CsICl$_{2}$(12$\bar{3}$2) [R$\bar{3}$m] with a Cu(100) [Fm$\bar{3}$m] overlayer | ML-r2SCAN+rVV10 with HSE06 band edges (remark: this method failed a lab check) | Schottky barrier height for electrons: 1.51 eV
LiGa$_{2}$O$_{2}$ (P$\bar{6}$) | ML-HSE | electronic contribution to the dielectric constant: 5.17
Mg$_{2}$AlTeAs$_{9}$ (C2/m), (001) facet, from the bulk band edges | ML-r2SCAN+rVV10 | valence band maximum below the vacuum level: 4.95 eV
amorphous ZrNiB (atomic ratio Zr:Ni:B = 56:6:38) | ML-r²SCAN (remark: a learned potential made the glass) | formation energy per atom: -0.35 eV/atom
Pd(001)/Li$_{2}$O(111) (antifluorite type) | ML-r2SCAN+rVV10 with HSE06 band edges | Schottky barrier height for electrons: 4.75 eV
RbPt$_{2}$S$_{3}$ (R$\bar{3}$m), hydrogen interstitial | ML-DD-RSH-CAM (remark: further charges may be stable) | (-1/0) level relative to the valence band maximum: 1.91 eV
crystalline Ti$_{3}$RhN$_{4}$ on amorphous HfO$_{2}$, interfacial oxygen 7 nm⁻² | ML-r²SCAN (remark: a learned potential made the glass; this method failed a lab check) | EWF: 5.57 eV
amorphous GaGeSiTe (atomic ratio Ga:Ge:Si:Te = 7:5:13:75) | ML-r2SCAN+rVV10 (remark: a learned potential made the glass) | mass density: 5.07 g/cm3
Cu$_{3}$In$_{2}$AlTe$_{6}$ (I$\bar{4}$2d) | ML-HSE | predicted band gap E$_{g}$: 1.33 eV
SrCa2S3 (P-3m1) | ML-r²SCAN | effective mass of holes: 0.85 m₀
InAs/In$_{0.875}$Al$_{0.125}$As$_{0.8125}$P$_{0.1875}$ heterostructure grown on InP(001) | ML-HSE06 with spin–orbit coupling (remark: this method failed a lab check) | CBO (In$_{0.875}$Al$_{0.125}$As$_{0.8125}$P$_{0.1875}$ − InAs): 0.27 eV
TiZrNiCu (P6$_{3}$/mmc) | ML-r²SCAN | free-carrier plasma frequency: 2.91 eV
TeO$_{2}$(110) [P4$_{1}$2$_{1}$2] on ZnTe(110) [F$\bar{4}$3m] | ML-r2SCAN+rVV10 (remark: this method failed a lab check) | W$_{sep}$: 0.34 J/m^2
GaSb(001)/RhAs interface | ML-r2SCAN with HSE06 band edges (remark: this method failed a lab check) | Schottky barrier height for electrons: 0.42 eV
Ba$_{7}$Al$_{4}$Si$_{9}$ (Fmm2) | ML-GGA-PBEsol | predicted band gap E$_{g}$: 0.00 eV
Ba20Sr8InAu3 (Cmc21) | ML-r²SCAN | bulk modulus K: 10.8 GPa